Q: What does ML-r2SCAN+rVV10 give for melt-quenched amorphous Al2O3/Y2O3-doped SiO2 (14.9 mol% Al2O3 and 9.3 mol% Y2O3) (remark: a learned potential made the glass)?
A: The density is 2.88 g/cm³.